Estimated by a model fitted to DFT

Formula; Theory; Remark; Work of separation W_sep [J/m²]
ThN(100) on top of Sr3GeO(010); ML-r2SCAN+rVV10; this method failed a lab check: work of separation; 1.2
Pm-3m NbRh3(100) on P6/mmm LaZn5(0001); ML-r2SCAN+rVV10; -; 4.2
Ru(0001) on top of NiF2(110); ML-r2SCAN+rVV10; this method failed a lab check: work of separation; 1
Nb3Te(111) on top of Ge4As2Te7(0001); ML-r2SCAN+rVV10; this method failed a lab check: work of separation; 2.7